ZnGeN2 [I-42d], Pd on Zn's site by ML-HSE06 (remark: further charges may be stable) -> (0/1−) defect level above the top of the valence band 2.15 eV
cubic Mg$_{2}$TiO$_{4}$ [Fd$\bar{3}$m], antimony on the titanium site (SbTi) by ML-HSE06 (remark: further charges may be stable) -> (0/1−) defect level above the top of the valence band 4.80 eV
trigonal SrCu$_{2}$GeS$_{4}$ [P3$_{2}$21], gallium on the germanium site (GaGe) by ML-r²SCAN with HSE06 band edges (remark: further charges may be stable) -> (0/1−) defect level above the top of the valence band 0.16 eV
Mg3HgTe4 [P-43m], Co on Mg's site by ML-r²SCAN+rVV10 with HSE06 band edges (remark: further charges may be stable) -> (0/1−) defect level above the top of the valence band 1.88 eV
Ra4Ta2O9 [P63/m], Cl on O's site by ML-HSE06 (remark: further charges may be stable) -> (0/1−) defect level above the top of the valence band 4.78 eV
ZrO2 [P21/c], Co on Zr's site by ML-r²SCAN with HSE06 band edges (remark: further charges may be stable) -> (0/1−) defect level above the top of the valence band 1.43 eV
CsAsSe2 [Pbca], Sn on As's site by ML-r²SCAN+rVV10 with HSE06 band edges (remark: further charges may be stable) -> (0/1−) defect level above the top of the valence band 0.79 eV
orthorhombic SrBiO$_{2}$Cl [Cmcm], vacancy on the oxygen sublattice (VO) by ML-DD-RSH-CAM (remark: further charges may be stable) -> (0/1−) defect level above the top of the valence band 4.76 eV
triclinic Ca$_{2}$TiSnSi$_{2}$O$_{10}$ [P$\bar{1}$], aluminum on the silicon site (AlSi) by ML-HSE06 (remark: further charges may be stable) -> (0/1−) defect level above the top of the valence band 0.99 eV
triclinic Lu$_{4}$Hf$_{3}$O$_{12}$ [P$\bar{1}$], niobium on the hafnium site (NbHf) by ML-DD-RSH-CAM (remark: further charges may be stable) -> (0/1−) defect level above the top of the valence band 5.65 eV
YScO2(O2) [Cm], H on O's site by ML-r²SCAN with HSE06 band edges (remark: further charges may be stable) -> (0/1−) defect level above the top of the valence band 2.15 eV
Al5C3N [P63mc], B on C's site by ML-HSE06 (remark: further charges may be stable) -> (0/1−) defect level above the top of the valence band 0.13 eV